At the ML-r²SCAN level, a-Si0.69Ta0.31OxNy (N/(N+O) = 0.24) (remark: a learned potential made the glass) shows a formation energy of -2.4 eV/atom. According to ML-r²SCAN, a-Si0.41Al0.33Ta0.26OxNy (N/(N+O) = 0.19) (remark: a learned potential made the glass) has a formation energy of -2.6 eV/atom. At the ML-r²SCAN level, amorphous Y66Ge34 oxynitride with 24% N (remark: a learned potential made the glass) shows a formation energy of -2.7 eV/atom. At the ML-r²SCAN+D3 level, a-As21Ga13Ge15S51 (remark: a learned potential made the glass) shows a formation energy of -0.3 eV/atom. According to ML-r²SCAN+D3, a-As20Se66Te14 (remark: a learned potential made the glass) has a formation energy of 0.0 eV/atom. According to ML-r²SCAN, a-TeO2-MgO (39 mol% MgO, balance TeO2) (remark: a learned potential made the glass) has a formation energy of -1.9 eV/atom. At the ML-r²SCAN level, a-Ge0.42Sr0.34Mg0.24OxNy (N/(N+O) = 0.2) (remark: a learned potential made the glass) shows a formation energy of -2.3 eV/atom. According to ML-r²SCAN+D3, a-As22S15Se63 (remark: a learned potential made the glass) has a formation energy of 0.0 eV/atom. According to ML-r²SCAN, a-Si0.33Sc0.32Ta0.28Ti0.07OxNy (N/(N+O) = 0.4) (remark: a learned potential made the glass) has a formation energy of -2.3 eV/atom. According to ML-r²SCAN, amorphous Si74Ta21Ti5 oxynitride with 26% N (remark: a learned potential made the glass) has a formation energy of -2.3 eV/atom. According to ML-r²SCAN, amorphous Si85Ta15 oxynitride with 33% N (remark: a learned potential made the glass) has a formation energy of -2.2 eV/atom. At the ML-r²SCAN level, amorphous Si84Al16 oxide (remark: a learned potential made the glass) shows a formation energy of -2.9 eV/atom. At the ML-r²SCAN+D3 level, amorphous Ge30Sb10Ga18Se31Te11 (remark: a learned potential made the glass) shows a formation energy of -0.2 eV/atom. According to ML-r²SCAN+D3, a-Ga4Ge30S31Te35 (remark: a learned potential made the glass) has a formation energy of -0.1 eV/atom. According to ML-r²SCAN, a-Si0.47La0.28Sr0.25OxNy (N/(N+O) = 0.21) (remark: a learned potential made the glass) has a formation energy of -2.9 eV/atom. According to ML-r²SCAN+D3, amorphous Sb31Si16Ga8Se45 (remark: a learned potential made the glass) has a formation energy of -0.2 eV/atom. According to ML-r²SCAN, a-SiO2-Al2O3-Sc2O3-TiO2 (16.9 mol% Al2O3, 16.9 mol% TiO2 and 13 mol% Sc2O3, balance SiO2) (remark: a learned potential made the glass) has a formation energy of -3.1 eV/atom. At the ML-r²SCAN+D3 level, a-As19Ge16S65 (remark: a learned potential made the glass) shows a formation energy of -0.1 eV/atom. At the ML-r²SCAN level, a-SiO2-Al2O3-TiO2 (24.5 mol% TiO2 and 22.7 mol% Al2O3, balance SiO2) (remark: a learned potential made the glass) shows a formation energy of -3.0 eV/atom. According to ML-r²SCAN, a-Ta2O5-SiO2-Al2O3-Y2O3 (28.5 mol% Ta2O5, 20.8 mol% Al2O3 and 4.6 mol% Y2O3, balance SiO2) (remark: a learned potential made the glass) has a formation energy of -3.0 eV/atom. According to ML-r²SCAN, a-La0.55Si0.45OxNy (N/(N+O) = 0.27) (remark: a learned potential made the glass) has a formation energy of -2.8 eV/atom. At the ML-r²SCAN level, a-Si0.53Mg0.33Ti0.14OxNy (N/(N+O) = 0.4) (remark: a learned potential made the glass) shows a formation energy of -2.2 eV/atom. At the ML-r²SCAN level, amorphous As79Mg21 oxynitride with 9% N (remark: a learned potential made the glass) shows a formation energy of -1.9 eV/atom. At the ML-r²SCAN level, a-Si0.39Y0.34La0.27OxNy (N/(N+O) = 0.4) (remark: a learned potential made the glass) shows a formation energy of -2.6 eV/atom.